Wherever a method is named below, the value is a machine-learned estimate of what it would give, not a calculation or measurement. Some random noise has been added.

We report the ML-r2SCAN segregation energy (energy change on moving the dopant from inside the semiconductor to its most stable interface site) for an interstitial Al atom where NiSb meets Si(001) (remark: an idealized interface) as -3.0 eV.
Property: relaxed work of separation (impurity left on the energetically preferred surface); system: A-type sesquioxide-type La2O3(0001) coated with Pd(111), with 13.1 Cl atoms per square nanometre at the boundary (remark: this method failed a lab check: a work of adhesion's change between two substrates); ML-r2SCAN+rVV10 value: about 1.8 J/m².
The ML-HSE06 attachment energy (one extra neutral interstitial joining a neutral cluster, positive if bound) for the complex formed when the W interstitial joins a complex of one vacancy and four C on adjoining lattice sites in Si is 2.6 eV.
The ML-r2SCAN number for the interface segregation energy (lowest-energy interface site minus semiconductor bulk site) of one C atom in place of a host Ge atom at an interface site in the BaSi/Ge(111) stack (remark: an idealized interface) is -0.4 eV.
With ML-r2SCAN+rVV10, the separation energy per unit area (after relaxation, impurity kept on the side that minimizes the energy) for Sn(100) bonded to W-ended tungsten carbide-type WC(0001) with 9.7 O atoms per square nanometre in between (remark: this method has passed no lab check, and failed one on pairs that react) is about 0.7 J/m2.
For reference, the ML-r2SCAN work of separation after relaxation for W(110) in contact with Nb2C(0001) (anti-CdI2 structure) across an interface containing 7.1e14 atoms/cm² of F (remark: not checked against measurements) is 1.1 J/m2.
Question: For one Re atom in place of a host Si atom in the first coordination shell of H on a host lattice site in silicon, what is the pair binding energy (neutral charge states, negative if unbound) in ML-HSE06? Answer: 2.0 eV.
ML-r2SCAN+rVV10 | a layer of Pt(111) on a substrate of ReO3(110) (rhenium trioxide structure) with 1.1e15 atoms/cm² of B sandwiched between them (remark: this method has passed no lab check, and failed one on pairs that react) | work of separation | 1.4 J/m²
The neutral-state binding energy that ML-HSE06 assigns to the first-neighbour pair formed by the F_As substitutional defect and Mo occupying one B site in BAs (F-43m) is about 2.67 eV.
For reference, the ML-r2SCAN relaxed separation work (lower of the values for leaving the impurity on the film or on the substrate) for the Ru(0001)/β-YF3-type YF3(001) junction incorporating B at a dose of 4.6e14 cm^-2 (remark: not checked against measurements) is 0.6 J/m².
Note on Ba on the Si sublattice and Ca occupying one Si site on neighbouring sites in Si (remark: all defects neutral): binding energy with ML-HSE06 is 2.8 eV.
As for one Sc atom in an interstitial position directly beside Cu on the Si sublattice in SiGe (F-43m) (remark: all defects neutral), the pair binding energy with ML-HSE06 comes out at about 2.62 eV.
Applied to the V_Sb defect as a nearest neighbour of a single Ge atom replacing Ga in GaSb (remark: all defects neutral), ML-HSE06 gives the pairwise binding energy as 1.3 eV.
ML-r2SCAN puts the film-substrate work of separation (including relaxation, with the impurity remaining on the surface where it is more stable) for Zn(0001) bonded to orthorhombic perovskite-type LaScO3(100) with B impurities at 7.3e14 cm⁻² in between (remark: not checked against measurements) at 0.56 J/m2.
Next is an interstitial Sc atom at an interface site in the Sn/Si(001) stack (remark: an idealized interface), where ML-r2SCAN puts the segregation energy (best interface site versus semiconductor bulk, negative values favour pile-up) at -2.20 eV.
